# Predictions of a model fitted to DFT for possibly hypothetical materials

Calculations on the (010) surface of Cd2SnO4 [Pbam] with an ML model of the study of adsorption in HSE06+D4 (starting from r2SCAN's structures) yield a HSE06-D4 Ead of H of -0.76 eV.